# Values estimated by a neural network for known or invented materials (not simulated directly)

[ML-r²SCAN+rVV10] BaLa2O4 in R-3m, (0001) surface: surface energy = 0.72 J/m2
[ML-DFT (r2SCAN)] amorphous B–Si–La–O (26.2 at.% B, 7.3 at.% Si, 5 at.% La and 61.5 at.% O) (remark: a learned potential made the glass): static dielectric constant = 6.13
[an ML model of the study of adsorption in HSE06+D4 (starting from r²SCAN's structures)] cubic Ca2Mg2O7 in Fd-3m, #227, (100) surface: adsorption energy of F by HSE06+D4 = -0.01 eV
[ML-DD-RSH-CAM] BaHgSe2 in Pmc21, Eu on Ba's site (remark: further charges may be stable): transition level above valence band (+1/0) = 0.55 eV
[ML-r²SCAN+rVV10] Ta(110)–WSi-terminated W5Si3(110) interface (remark: this method failed a lab check): work of separation = 5.03 J/m²
[ML-DFT (r2SCAN)] InAs(001) covered by MgLa: interface energy = -2.24 J/m²
[ML-DFT (r2SCAN)] hexagonal Ti3Fe3SiP2 in P-62m, #189: shear modulus = 122 GPa
[ML-r²SCAN+U] rhombohedral PbSrCoWO6 in R3m, #160: mean electron mass = 2.43 m_e
[ML-DFT (r2SCAN)] tetragonal TaAl3Ge in P4_2/nmc, #137: predicted band gap = 0.00 eV
[ML-r²SCAN+rVV10 on a learned potential's paths] InAlSb2 in P-4m2, Al migration by the vacancy mechanism, charge: 3, path: the easiest: migration barrier = 1.80 eV
[ML-r²SCAN+rVV10 with HSE06 band edges] monolayer GaTe on Hf(10-10) (remark: this method failed a lab check): electron barrier = 1.20 eV
[ML-HSE06 + SOC] MgTe/Zn0.1875Mg0.8125S0.0625Te0.9375 heterojunction on a (001) CdTe substrate (remark: this method failed a lab check): electron barrier from the first layer into the second = -0.26 eV
[ML-DFT (r2SCAN)] orthorhombic Rb3Be4VCr3S12 in Ima2, #46: hole mass = 5.7 m_e
[ML-r²SCAN and HSE06] triclinic ScTaMoO6 in P1, #1: electronic permittivity = 5.28
[ML-r²SCAN+rVV10 with HSE06 band edges] orthorhombic Ca5Sn2As6 in Pbam, #55, As-site Zn, in the growth that favours it most (remark: further charges may be stable): formation energy with Fermi level in mid gap = 1.31 eV
[ML-DFT (r2SCAN)] cubic CaOs4Al12 in Im-3, #204, (110) surface: surface energy = 1.60 J/m2